Surrogate-model predictions

Compound & Theory & Remark & Work per unit area to separate the interface into two free surfaces [J m⁻²] \\
\hline
LaOF(100) (P4/nmm) with a MnSb(10$\bar{1}$0) (P6$_3$/mmc) overlayer & estimated r2SCAN+rVV10 & this method failed a lab check: work of separation & 1.02 \\
R-3m PdCoO2(01-15) on Imm2 Cu2GeTe3(010) & estimated r2SCAN+rVV10 & - & 1.53 \\
Fm-3m VN(100) on Fm-3m KCl(110) & estimated r2SCAN+rVV10 & this method failed a lab check: work of separation & 0.37 \\
La$_2$O$_2$Se(0001) (P$\bar{3}$m1) with a VIr$_3$(111) (Pm$\bar{3}$m) overlayer & estimated r2SCAN+rVV10 & this method failed a lab check: work of separation & 1.57 \\
Cs$_2$TeCl$_6$(110) (Fm$\bar{3}$m) with an Ag$_2$O$_3$(010) (Fdd2) overlayer & estimated r2SCAN+rVV10 & - & 0.56 \\
CaF$_2$(111) (Fm$\bar{3}$m) with a MoP(0001) (P$\bar{6}$m2) overlayer & estimated r2SCAN+rVV10 & this method failed a lab check: work of separation & 0.85 \\
GaP(110) (F$\bar{4}$3m) with an YSi$_2$(101) (I4$_1$/amd) overlayer & estimated r2SCAN+rVV10 & this method failed a lab check: work of separation & 1.24 \\
SrHfO$_3$(010) (Pnma) with a TaN(10$\bar{1}$0) (P$\bar{6}$m2) overlayer & estimated r2SCAN+rVV10 & this method failed a lab check: work of separation & 1.95 \\